# ML estimates for known or invented materials (not calculations)

We ran ML-r2SCAN on a learned potential's paths on Ca diffusing interstitially in Ca2Al in No. 62 (path: the easiest) and found that its activation barrier for hopping is 0.13 eV.
We ran ML-r2SCAN on a learned potential's paths on vacancy-mediated Ag self-diffusion in Ag2SiS3 in No. 44 (path: the easiest) and found that its activation barrier for hopping is 0.22 eV.
When Y migration by the vacancy mechanism in YCo3Si2 in P6/mmm (path: the easiest) is calculated with ML-r2SCAN on a learned potential's paths, the activation barrier for hopping is 2.45 eV.
We ran ML-r2SCAN+rVV10 on a learned potential's paths on In diffusing interstitially in Rb2LiInP2 in No. 72 (ion charge: 3, path: the easiest) and found that its activation barrier for hopping is 0.56 eV.
When vacancy-mediated As self-diffusion in lithium vanadyl arsenate (LiVO(AsO4)) in No. 62 (ion charge: 2, path: the easiest) is calculated with ML-r2SCAN+U on a learned potential's paths, the activation barrier for hopping is 2.08 eV.
We ran ML-r2SCAN+rVV10 on a learned potential's paths on vacancy-mediated In self-diffusion in In2SbSe in No. 123 (path: the easiest) and found that its activation barrier for hopping is 0.86 eV.
When Ag migration by the vacancy mechanism in Ag2MgSiTe4 in I-42m (charge: 1, path: the easiest) is calculated with ML-r2SCAN+rVV10 on a learned potential's paths, the activation barrier for hopping is 0.58 eV.
When vacancy-mediated S self-diffusion in BiPa3S6 in No. 193 (path: the easiest) is calculated with ML-r2SCAN on a learned potential's paths, the activation barrier for hopping is 1.36 eV.
When F migration by the vacancy mechanism in Ca3La(SnN2)2F5 in Cm (charge: -1, path: the easiest) is calculated with ML-HSE06 on a learned potential's paths, the activation barrier for hopping is 0.71 eV.
When vacancy-mediated Zn self-diffusion in CdZn3Se4 in No. 215 (ion charge: 2, path: the easiest) is calculated with ML-HSE06 on a learned potential's paths, the activation barrier for hopping is 1.24 eV.
When S migration by the vacancy mechanism in Mg2CoCr3S8 in R-3m (charge: -2, path: the easiest) is calculated with ML-HSE06 on a learned potential's paths, the activation barrier for hopping is 1.22 eV.
When Ge diffusing interstitially in Sr5Ge6 in No. 65 (path: the easiest) is calculated with ML-r2SCAN on a learned potential's paths, the activation barrier for hopping is 0.52 eV.